Machine-learning estimates, not calculations

With ML-HSE06, we obtain for the F_i defect paired with Mn occupying one Hf site at nearest-neighbour distance in monoclinic HfO2 (remark: shallow levels aren't counted) a 0/-1 ionization level above the VBM of 1.6 eV.
Calculations on the 1NN complex of substitutional Ge on the C site with Na on the Si sublattice in 4H-SiC with estimated HSE06 (remark: shallow levels aren't counted) yield a transition level above valence band (-2/-3) of 2.67 eV.
With estimated HSE06, we obtain for a single Y atom replacing Ga in the first coordination shell of As at a site normally held by N in wurtzite GaN a complex binding energy for total charge 0 of -0.37 eV.